Machine-learning estimates for real and hypothetical materials.

* a-La–Si–Sr–O (29 at.% La, 8.1 at.% Si, 1.5 at.% Sr and 61.3 at.% O): ML-r2SCAN (remark: a learned potential made the glass) formation energy per atom (ΔEf) -3.47 eV per atom